Machine-learning estimates, not calculations

Calculations on Al on Si's site next to S on N's site in beta-Si3N4 with estimated HSE06 yield a neutral-state association energy of 4.89 eV.
With ML-estimated HSE06, we obtain for the B_W substitutional defect with one Ta atom in place of a host W atom as its nearest neighbour in 2H-WS2 [P63/mmc] (remark: shallow levels aren't counted) a thermodynamic charge transition level (-1/-2) from the valence band of 0.76 eV.
With ML-estimated HSE06, we obtain for a nearest-neighbor pair of Sc replacing an Al atom and a C_Al substitution in wurtzite AlN (remark: shallow levels aren't counted) a (+1/0) level measured from the valence band maximum of 3.81 eV.
Calculations on In on Ce's site next to interstitial N in ceria (CeO2) [Fm-3m] with ML-estimated HSE06 yield a binding energy for all-neutral constituents of 2.38 eV.
Calculations on the Zn monovacancy adjacent to one C atom in an interstitial position in wurtzite ZnO with ML-HSE06 (remark: shallow levels aren't counted) yield a +2/+1 level, VBM-referenced of 0.33 eV.
With ML-predicted HSE06, we obtain for a Ta_Ga substitution next to interstitial C in hexagonal GaN a binding energy (Fermi level at mid-gap) of 0.39 eV.
Calculations on Li replacing a W atom paired with substitutional Te on the Se sublattice in 2H-WSe2 [P63/mmc] with ML-estimated HSE06 yield an association energy for Li_W(-3) + Te_Se(0) → Li_W–Te_Se(-3) of 0.14 eV.
With ML-r2SCAN, we obtain for the interstitial Ge atom carrying total charge +2 in LiTaO3 [R3c] (rhombohedral) a migration barrier of 1.56 eV.
With surrogate HSE06, we obtain for the nearest-neighbour pair of a single S atom replacing N and the Co_i defect in cubic BN (remark: shallow levels aren't counted) a ε(+2/+1) − E_V of 3.54 eV.
With ML-predicted HSE06, we obtain for Ag on Si's site next to interstitial Na in diamond cubic Si [Fd-3m] (remark: shallow levels aren't counted) a transition level for -1/-2 relative to the VBM of 1.14 eV.
With estimated HSE06, we obtain for the O_S-Si_S pair in bulk 2H-MoS2 (remark: shallow levels aren't counted) a ε(0/-1) − E_V of 0.8 eV.
With ML-HSE06, we obtain for one Si atom in place of a host O atom and Hf substituting for Si side by side in alpha-quartz SiO2 [P3221] a complex binding energy for total charge 0 of 0.33 eV.
With estimated HSE06, we obtain for Na at an interstitial site paired with the P_Si substitutional defect at nearest-neighbour distance in 3C-SiC [F-43m] a binding energy (positive if they attract) (P_Si(+1) + Na_i(+1) → P_Si–Na_i(+2)) of -0.54 eV.
Calculations on Ge in interstitial configuration carrying total charge +2 in ZnS [F-43m] (zinc-blende) with surrogate HSE06 yield a rate-limiting migration barrier of 0.9 eV.
Calculations on the nearest-neighbour pair of substitutional Mg on the Ga site and the Na-on-Ga substitution in β-Ga2O3 with ML-estimated HSE06 yield a binding energy (positive if they attract) (Mg_Ga(-1) + Na_Ga(0) → Mg_Ga–Na_Ga(-1)) of 0.36 eV.
Calculations on interstitial Cl next to interstitial Mn in hafnon (HfSiO4) with ML-HSE06 yield a defect-pair binding energy for Cl_i(-3) + Mn_i(-1) → Cl_i–Mn_i(-4) of 0.18 eV.
Calculations on a single Co interstitial paired with the Mo_Ti substitutional defect at nearest-neighbour distance in antiferrodistortive SrTiO3 with ML-predicted HSE06 (remark: shallow levels aren't counted) yield a depth of the +5/+4 level below the CBM of 2.45 eV.
Calculations on a single H interstitial paired with a single Te atom replacing O at nearest-neighbour distance in monoclinic ZrO2 with ML-estimated HSE06 (remark: shallow levels aren't counted) yield a +5/+3 level, VBM-referenced of 0.98 eV.
Calculations on a single H interstitial as a nearest neighbour of the F_i defect in periclase (MgO) with estimated HSE06 (remark: shallow levels aren't counted) yield a +2/+1 ionization level above the VBM of 0.13 eV.
With estimated HSE06, we obtain for the F_P-Mg_In pair in ZB InP (remark: shallow levels aren't counted) a depth of the 0/-1 level below the CBM of 0.11 eV.
Calculations on the Ag_In-Sb_In pair in bixbyite In2O3 with surrogate HSE06 yield a binding energy (positive if they attract) (Ag_In(0) + Sb_In(+2) → Ag_In–Sb_In(+2)) of 0.34 eV.
With ML-estimated HSE06, we obtain for a single Ta atom replacing Hf immediately neighbouring a single K interstitial in monoclinic HfO2 a complex binding energy, Ta_Hf(0) + K_i(+1) → Ta_Hf–K_i(+1) of 0.19 eV.
Calculations on Sb_i(+1) in ZnTe (zinc-blende) with ML-predicted r2SCAN yield an energy barrier for diffusion (excluding formation) of 0.63 eV.
Calculations on one H atom in an interstitial position in the first coordination shell of the Ca_Ge substitutional defect in hexagonal GeO2 with estimated HSE06 yield a binding energy (Fermi level at mid-gap) of 2.57 eV.
Calculations on interstitial Si diffusion in GaSb [F-43m] (zinc-blende, charge 0) with surrogate r2SCAN yield an activation energy for migration of 0.58 eV.
With ML-r2SCAN, we obtain for the +3 state of diffusing B interstitials in SiGe [F-43m] (ordered zinc-blende) a migration enthalpy of 0.61 eV.
Calculations on a complex of I at an O site and a Mo atom occupying a La site in A-type La2O3 with ML-HSE06 (remark: shallow levels aren't counted) yield a +3/+2 transition level relative to the CBM (downward) of 3.06 eV.
With ML-estimated HSE06, we obtain for a complex of a Fe_In substitution and a Be interstitial in crystalline InGaZnO4, with Ga and Zn ordered in rows a binding energy with the Fermi level at the conduction band's bottom of 1.4 eV.
Calculations on an extra Be atom between lattice sites next to P on the O sublattice in rhombohedral LaAlO3 with ML-HSE06 yield an energy released by the reaction P_O(+3) + Be_i(+2) → P_O–Be_i(+5) of -0.5 eV.
Calculations on Be on Ti's site next to Y on Ti's site in anatase TiO2 with surrogate HSE06 yield a binding energy of the -1 complex of 0.93 eV.
Calculations on the nearest-neighbour configuration of P substituting for Hf and one La atom in place of a host Hf atom in HfZrO4 [Pc] (an ordered alloy) with ML-estimated HSE06 (remark: shallow levels aren't counted) yield a transition level for -2/-4 relative to the VBM of 5.07 eV.
Calculations on a complex of the C-on-O substitution and an interstitial F atom at nearest-neighbour separation in α-Al2O3 with ML-estimated HSE06 (remark: shallow levels aren't counted) yield a ε(0/-1) above the valence band maximum of 3.85 eV.